1. distorted antiperovskite Ca3AsN(100) grown on monoclinic ZrSe3(001): ML-r2SCAN+rVV10 (remark: this method failed a lab check) work of separation (WoS) 0.94 J/m²
2. Sc2AlCrS6 (scandium aluminum chromium sulfide) (R3): ML-r2SCAN+U and HSE06 static dielectric constant κ 16.4
3. solid solution of ruthenium in tantalum at a temperature of 650 K: ML-DFT-r2SCAN Gibbs energy of GB segregation -0.43 eV
4. Sc2AlAs3O12(10-11) surface (P63/m): ML-DFT-r2SCAN surface energy γ 0.88 J/m²